These calculated values have been blurred a little, so none is exact

| compound | space group | system | theory | remark | result |
|---|---|---|---|---|---|
| cubic scandium oxide | - | Al_Sc–N_O | approximate HSE06 hybrid DFT | Al_Sc–N_O(+5) can rearrange into a lower defect; the host may rearrange around Al_Sc–N_O(+5) | binding energy (positive if they attract) (Fermi level at the host's own trapped hole's level) 0.66 eV |
| wurtzite ZnO | P63mc | Ga on Zn's site next to interstitial H | approximate HSE06 hybrid DFT | - | binding energy (positive if they attract) (between neutral defects) -0.61 eV |
| wurtzite gallium nitride | - | Sn_Ga–v_N | approximate HSE06 hybrid DFT | - | binding energy (positive if they attract) (Sn_Ga(+1) + v_N(-1) → Sn_Ga–v_N(0)) 1.34 eV |
| hafnium oxide (HfO2) | Pca2_1 | Sc_Hf–Sc_Hf | approximate HSE06 hybrid DFT | - | binding energy (positive if they attract) (Fermi level at the conduction band's bottom) -0.08 eV |
| cubic diamond (carbon) | - | Si_C–Si_C | approximate HSE06 hybrid DFT | - | binding energy (positive if they attract) (Si_C(0) + Si_C(0) + h⁺ → Si_C–Si_C(+1)) -2.74 eV |
| zinc-blende ZnTe | - | migration of the O interstitial, q=-2 | approximate r2SCAN meta-GGA | - | migration barrier (in all three dimensions) 1.46 eV |
| cassiterite (tin dioxide) | - | Zn_Sn–H_i | approximate HSE06 hybrid DFT | - | binding energy (positive if they attract) (Fermi level at the conduction band's bottom) 1.47 eV |
| ordered zinc-blende In0.5Ga0.5As | - | migration of the H interstitial, q=+1 | approximate HSE06 hybrid DFT | - | migration barrier (along [0 1 0]) 0.49 eV |
| hexagonal lanthanum oxide | P-3m1 | Sr_La–Sr_La | approximate HSE06 hybrid DFT | - | binding energy (positive if they attract) (Sr_La(-1) + Sr_La(-1) → Sr_La–Sr_La(-2)) -0.05 eV |
| 4H-silicon carbide | P6_3mc | F_C–Ti_Si | approximate HSE06 hybrid DFT | - | binding energy (positive if they attract) (F_C(0) + Ti_Si(0) → F_C–Ti_Si(0)) 2.02 eV |
| bixbyite yttrium oxide | - | Al_Y–Ge_Y | approximate HSE06 hybrid DFT | - | binding energy (positive if they attract) (Al_Y(0) + Ge_Y(+1) → Al_Y–Ge_Y(+1)) 0.89 eV |
| Al2O3 | C2/m | Mo migration by the interstitial mechanism, θ-phase, charge +2, unpaired electrons: 2 | approximate r2SCAN meta-GGA | - | migration barrier (along [0 1 0]) 0.72 eV |
| alpha-quartz silica | P3_221 | Zr_Si–O_i | approximate HSE06 hybrid DFT | - | binding energy (positive if they attract) (between neutral defects) -0.11 eV |
| zinc-blende CdTe | F-43m | vacancy of Te next to interstitial H | approximate HSE06 hybrid DFT | - | transition level above valence band (+1/-1) 1.33 eV |
| ordered Hf0.5Zr0.5O2 | Pc | Ti_Hf center, alloy in an ordered configuration | approximate HSE06 hybrid DFT | the host may rearrange around Ti_Hf(+2) | transition level above valence band (+2/+1) 0.96 eV |
| c-boron nitride | - | Si_B–v_N | approximate HSE06 hybrid DFT | v_N can rearrange into a lower defect | binding energy (positive if they attract) (Si_B(-1) + v_N(-1) → Si_B–v_N(-2)) 7.35 eV |
| 2H-tungsten disulfide | - | N_S–v_S | approximate HSE06 hybrid DFT | - | transition level above valence band (0/-1) 1.14 eV |
| zircon-type hafnium silicate | - | diffusion of the Cl_O-v_O complex, q=+3 | approximate HSE06 hybrid DFT | - | migration barrier (in all three dimensions) 3.68 eV |
| wurtzite AlN | P63mc | Y on Al's site next to Y on Al's site | approximate HSE06 hybrid DFT | - | binding energy (positive if they attract) (Y_Al(0) + Y_Al(0) + e⁻ → Y_Al–Y_Al(-1)) 0.07 eV |
| zinc-blende indium phosphide | F-43m | Cd_In–S_P | approximate HSE06 hybrid DFT | - | binding energy (positive if they attract) (Cd_In(-1) + S_P(+1) → Cd_In–S_P(0)) 0.66 eV |
| sinoite (disilicon dinitride oxide) | - | O_N–v_N | approximate HSE06 hybrid DFT | - | transition level below conduction band (-1/-2) 0.86 eV |
| monoclinic ZrO2 | P21/c | Si on Zr's site next to interstitial O | approximate HSE06 hybrid DFT | - | binding energy (positive if they attract) (Si_Zr(0) + O_i(-2) → Si_Zr–O_i(-2)) 0.78 eV |
| IGZO (InGaZnO4) | P2/m | W_In–v_In, alloy in an ordered configuration | approximate HSE06 hybrid DFT | the host may rearrange around v_In(0) | binding energy (positive if they attract) (between neutral defects) 7.2 eV |
| c-indium oxide | - | C_O–Hf_In | approximate HSE06 hybrid DFT | at or just beyond a band edge in HSE06 | transition level above valence band (0/-1) 2.87 eV |